Machine-learning estimates, not calculations

Mo3Si(110) (Pm-3n)/LiBr(100) (Fm-3m) by surrogate r²SCAN+rVV10 (remark: this method failed a lab check: work of separation) -> work of separation 0.8 J m⁻²
P4/mmm MnIr(101) on P63/mmc Ho(10-10) by surrogate r²SCAN+rVV10 -> work of separation 3.4 J m⁻²
NbB(001) (Cmcm)/ScVO4(100) (I4_1/amd) by surrogate r²SCAN+rVV10 (remark: this method failed a lab check: work of separation) -> work of separation 1.5 J m⁻²
Mo5Si3(101)–Pb(111) interface by surrogate r²SCAN+rVV10 (remark: this method has passed no lab check, and failed one on pairs that react) -> work of separation 1.9 J m⁻²
Li2CeP2(0001) (P-3m1)/ZnTiO3(10-14) (R-3) by surrogate r²SCAN+rVV10 -> work of separation 0.8 J m⁻²
RuB2(001) (Pmmn)/SrCaGe(001) (Pnma) by surrogate r²SCAN+rVV10 (remark: this method failed a lab check: work of separation) -> work of separation 2.2 J m⁻²
MnPt(001) (P4/mmm)/ZnRh2O4(110) (Fd-3m) by surrogate r²SCAN+rVV10 (remark: this method failed a lab check: work of separation) -> work of separation 4 J m⁻²
LuIr2(100) (Fd-3m)/GeSb2Te4(0001) (R-3m) by surrogate r²SCAN+rVV10 (remark: this method failed a lab check: work of separation) -> work of separation 1.6 J m⁻²
P42/nmc HfO2(101) on P63/mmc GaS(0001) by surrogate r²SCAN+rVV10 -> work of separation 0.5 J m⁻²
Cu3Au(110) (Pm-3m)/MoP(10-11) (P-6m2) by surrogate r²SCAN+rVV10 -> work of separation 3 J m⁻²
Ti8C5(0001) (R-3m)/LuRh2(111) (Fd-3m) by surrogate r²SCAN+rVV10 -> work of separation 5.3 J m⁻²
Ti6O(0001) (P-31c)/AlPO4(0001) (P3_121) by surrogate r²SCAN+rVV10 (remark: this method failed a lab check: work of separation) -> work of separation 2.4 J m⁻²
RbTmS2(0001) (R-3m)/Ba2NF(01-12) (R-3m) by surrogate r²SCAN+rVV10 -> work of separation 1.3 J m⁻²
Sc2C(0001) (P-3m1)/In(001) (I4/mmm) by surrogate r²SCAN+rVV10 -> work of separation 2.3 J m⁻²
ZrSi2(001)–Ce(111) interface by surrogate r²SCAN+rVV10 (remark: this method has passed no lab check, and failed one on pairs that react) -> work of separation 2.8 J m⁻²
W(110) (Im-3m)/MgS(100) (Fm-3m) by surrogate r²SCAN+rVV10 (remark: this method failed a lab check: work of separation) -> work of separation 1.3 J m⁻²
Ti5Al2C3(0001) (R-3m)/Ru(0001) (P6_3/mmc) by surrogate r²SCAN+rVV10 -> work of separation 5.5 J m⁻²
Pm-3m ZrIr3(100) on P-4m2 Si3Ge(210) [diamond structure (310)] by surrogate r²SCAN+rVV10 (remark: this method failed a lab check: work of separation) -> work of separation 5 J m⁻²
ZrTe2(0001) (P-3m1)/LuIr2(111) (Fd-3m) by surrogate r²SCAN+rVV10 -> work of separation 1.5 J m⁻²
RbHoSe2(10-14) (R-3m)/Rb2O(111) (Fm-3m) by surrogate r²SCAN+rVV10 -> work of separation 0.4 J m⁻²
TaAs(101) (I4_1md)/GdVO4(100) (I4_1/amd) by surrogate r²SCAN+rVV10 (remark: this method failed a lab check: work of separation) -> work of separation 1.4 J m⁻²
P63/m Nb3Te4(10-10) on I41/a BaWO4(101) by surrogate r²SCAN+rVV10 (remark: this method failed a lab check: work of separation) -> work of separation 0.9 J m⁻²
GeAsSe(001) (Pnna)/Cs2SnCl6(100) (Fm-3m) by surrogate r²SCAN+rVV10 -> work of separation 0.1 J m⁻²
TiSe2(0001) (P-3m1)/6H SiC(0001)A by surrogate r²SCAN+rVV10 (remark: this method failed a lab check: work of separation) -> work of separation 1.1 J m⁻²